Approximate values from a learned model for real and hypothetical materials.

When a tungsten mononitride (0001)/rhombohedral lanthanum aluminate (10-14) stack is calculated with ML-r2SCAN+rVV10 with HSE06 band edges (remark: this method failed a lab check), the hole barrier is 3.9 eV.